ML-r²SCAN+U gives NaCePO₄ (Pnma) a vibrational free energy F_vib at T = 1000 K of -217 meV atom⁻¹. ML-r²SCAN gives K₂BiNbO₆ (P23) a vibrational free energy F_vib at T = 1000 K of -287 meV atom⁻¹. ML-r²SCAN predicts that NaErGa₄Mo₂O₁₄ (C2/m) has a vibrational free energy F_vib at T = 1000 K of -217 meV atom⁻¹. ML-r²SCAN+rVV10 predicts that cobalt monofluoride (P3m1) has a vibrational free energy F_vib at T = 1000 K of -320 meV atom⁻¹. ML-r²SCAN predicts that ScHSiO₃ (P2₁/c) has a vibrational free energy F_vib at T = 1000 K of -96 meV atom⁻¹. ML-r²SCAN+U gives Sn2SbO6 (P42/mnm) a vibrational free energy F_vib at T = 1000 K of -220 meV atom⁻¹. ML-r²SCAN+U predicts that In₃O₄ (Fd-3m) has a vibrational free energy F_vib at T = 1000 K of -291 meV atom⁻¹. ML-r²SCAN predicts that LuAlCO (R-3m) has a vibrational free energy F_vib at T = 1000 K of -201 meV atom⁻¹. ML-r²SCAN gives Ba₂Re₃Sn₅S₂O₁₆ (Pnnm) a vibrational free energy F_vib at T = 1000 K of -266 meV atom⁻¹. ML-r²SCAN predicts that Al21Ag19Te3Au (P-3m1) has a vibrational free energy F_vib at T = 1000 K of -423 meV atom⁻¹. ML-r²SCAN+U gives WSnF₆ (R-3) a vibrational free energy F_vib at T = 1000 K of -357 meV atom⁻¹. ML-r²SCAN+rVV10 predicts that SbAsTeSe2 (R3m) has a vibrational free energy F_vib at T = 1000 K of -508 meV atom⁻¹. ML-r²SCAN predicts that YScMnMo (P63/mmc) has a vibrational free energy F_vib at T = 1000 K of -413 meV atom⁻¹. ML-r²SCAN+U predicts that Au₂(AsO₄)F (P2₁/m) has a vibrational free energy F_vib at T = 1000 K of -266 meV atom⁻¹. ML-r²SCAN gives Pd₇Cu (Fm-3m) a vibrational free energy F_vib at T = 1000 K of -422 meV atom⁻¹. ML-r²SCAN+rVV10 predicts that ordered Mg₀.₂₅Cd₀.₇₅S (C2) has a vibrational free energy F_vib at T = 1000 K of -389 meV atom⁻¹. ML-r²SCAN+U predicts that Ba4Ti2AlIn4O16 (P21) has a vibrational free energy F_vib at T = 1000 K of -274 meV atom⁻¹. ML-r²SCAN gives SmHfF7 (P21/c) a vibrational free energy F_vib at T = 1000 K of -309 meV atom⁻¹. ML-r²SCAN+rVV10 gives Ge₂P₂Se₆ (Pc) a vibrational free energy F_vib at T = 1000 K of -425 meV atom⁻¹. ML-r²SCAN+U predicts that FeHfF6 (P-1) has a vibrational free energy F_vib at T = 1000 K of -322 meV atom⁻¹. ML-r²SCAN predicts that ordered NbAgSe₁.₂S₀.₈ (P-3m1) has a vibrational free energy F_vib at T = 1000 K of -404 meV atom⁻¹. ML-r²SCAN gives Ba₃YNb₂O₉ (P-3m1) a vibrational free energy F_vib at T = 1000 K of -283 meV atom⁻¹. ML-r²SCAN predicts that Au₂As (P4/nmm) has a vibrational free energy F_vib at T = 1000 K of -566 meV atom⁻¹. ML-r²SCAN predicts that Ti₃VO₆ (R3) has a vibrational free energy F_vib at T = 1000 K of -185 meV atom⁻¹.